At the ML-HSE06 + SOC level, the Si₀.₅₉₃₇₅Ge₀.₄₀₆₂₅/Si₀.₂₅Ge₀.₇₅ heterojunction, pseudomorphic on Ge(001) (remark: this method failed a lab check) shows an electron barrier from the first layer into the second of 0.35 eV.
According to ML-HSE06 + SOC, the MgS/Al₀.₃₇₅Ga₀.₆₂₅P heterojunction, pseudomorphic on GaAs(001) (remark: this method failed a lab check) has an electron barrier from the first layer into the second of -0.51 eV.